## Ni2MnSeS2 in P63/mmc
ML-HSEsol results
ε_s: 17.7

## AuAlTe2 in Cc
ML-r2SCAN+rVV10 results
m_h*: 0.49 m0

## In7Au in C2/m, No. 12
ML-r2SCAN+rVV10 results
heat of formation: -0.03 eV atom⁻¹

## YZn(110) (Pm-3m) on top of Ba5Sb4(201) (Cmce), coincidence cell 2
ML-r2SCAN+rVV10 with HSE06 band edges results
remark: this method failed a lab check
n-type SBH: 0.14 eV

## monolayer phosphorene on TaN(110)
ML-r2SCAN+rVV10 results
work of adhesion W_adh for rigid separation: 3.22 J/m2

## NiGaO5 in P212121, No. 19
ML-r²SCAN results
estimated E_g: 0.43 eV

## amorphous Sc0.5Ti0.5O1.07N0.46 on GaN
ML-r2SCAN with hybrid band edges results
remark: a learned potential made the glass; this method failed a lab check
conduction band discontinuity ΔE_c (positive if higher in the insulator): 0.47 eV

## FeSi2O(PO4)3 in P321, No. 150
ML-HSE results
estimated E_g: 4.34 eV

## Si0.57Ta0.35W0.08O2.26 glass
ML-r²SCAN results
remark: a learned potential made the glass
ε_s: 7.6

## AgAu2Sn6 in C2/m
ML-r²SCAN results
bare plasma frequency ω_pl: 5.20 eV

## HfNi2Ga on BP(110)
ML-r²SCAN results
interfacial energy γ: 1.30 J/m2

## Au, isolated Ni solute atom
ML-r²SCAN results
solution energy E_sol (elemental solute reference): 0.54 eV